ML estimates for materials that may not exist.

Calculations on monoclinic Cs2Sb2(O2)F10 in P2/m with ML-r2SCAN+rVV10 yield an electron effective mass of 11.5 mₑ.
Calculations on amorphous As66Ga34 oxide with ML-r2SCAN+rVV10 (remark: a learned potential made the glass) yield a volumetric mass density of 4.21 g/cm3.
Calculations on tetragonal GaHf2TaO8 in I-42m with ML-r2SCAN meta-GGA yield an ε∞ (r2SCAN) of 4.89.
Calculations on tetragonal Ta4MnZn3 in P4/mmm with ML-r2SCAN meta-GGA yield an ωp of 3.35 eV.
With ML-HSEsol, we obtain for orthorhombic Rb2CuTaSe4 in Fddd a static relative permittivity of 6.8.
With ML-r2SCAN meta-GGA, we obtain for amorphous 88.3SiO2–10.6Al2O3–1.1Sc2O3 (mol%) (remark: a learned potential made the glass) a ΔEf of -2.95 eV/atom.
With ML-r2SCAN+rVV10, we obtain for trigonal Ge3Te2Cl6 in P-3 a predicted E_gap of 1.09 eV.
Calculations on the monoclinic Sm2SCl4(110) surface in C2/c with ML-r2SCAN+rVV10 yield a surface energy σ of 0.43 J m⁻².
With ML-r2SCAN meta-GGA, we obtain for triclinic WTe4O5F20 in P-1 a hole effective mass of 35 mₑ.
With ML-r2SCAN meta-GGA, we obtain for cubic Mn2SiO4 (manganese orthosilicate) in Fd-3m an ε∞ (r2SCAN) of 3.79.
Calculations on the monoclinic Lu2Ti4O11(11-1) surface in C2/c (from the bulk band edges) with ML-r2SCAN meta-GGA yield an IP of 7.50 eV.
Calculations on Cs5Nd4Si4O16F in I-4 with ML-r2SCAN, quasi-harmonic to first order yield an αV/3 at 300 K (r2SCAN) of 10.6 ppm/K.